BeGeSb$_2$ (room temperature) — ML-estimated thermal conductivity λ: 0.243 W/(cm K)
Thanks — so Ag$_3$AsSe$_4$ has an ML-estimated enthalpy of formation of -0.15 eV/atom, right?
ML-estimated volume per atom [SmO(BrO3)] = 15.05 Å³
BaAs$_4$In$_2$Si$_2$O$_{18}$ datasheet
ML-estimated bandgap (typ.): 4.14 electronvolts